Surrogate-model predictions

| Compound | Space group | System | Method | Remark | Result |
|---|---|---|---|---|---|
| monoclinic HfO2 | - | nearest-neighbor pair of a Li_i interstitial and a Cr atom at an interstitial site | ML-HSE06 | shallow levels aren't counted | +5/+4 transition level relative to the CBM (downward) 4.72 eV |
| zinc-blende SiGe | - | Lu on Ge's site next to Pd on Ge's site, an ordered alloy | ML-estimated HSE06 | shallow levels aren't counted | depth of the -1/-2 level below the CBM 0.22 eV |
| cubic Y2O3 | Ia-3 | 1NN complex of a single S atom replacing O with the Co interstitial | ML-estimated HSE06 | shallow levels aren't counted | transition level below conduction band (+1/0) 1.42 eV |
| monoclinic ZrO2 | - | Mn on the Zr sublattice as a nearest neighbour of a single Be atom replacing Zr | ML-predicted HSE06 | shallow levels aren't counted | transition level below conduction band (0/-1) 3.76 eV |
| ceria (CeO2) | Fm-3m | Ge_Ce-P_Ce complex | ML-HSE06 | shallow levels aren't counted | distance of the +2/+1 level below the conduction band 2.85 eV |
| zinc-blende GaAs | F-43m | P atom occupying a Ga site beside Mo in place of one Ga atom | estimated HSE06 | shallow levels aren't counted | depth of the 0/-1 level below the CBM 0.14 eV |
| wurtzite AlN | - | Mn on Al's site next to Y on Al's site | ML-HSE06 | shallow levels aren't counted | 0/-1 thermodynamic level below the CBM 3.16 eV |
| β-Ga2O3 | - | interstitial Na atom as a nearest neighbour of Cl at an interstitial site | ML-HSE06 | shallow levels aren't counted | +1/0 level below the conduction band minimum 1.04 eV |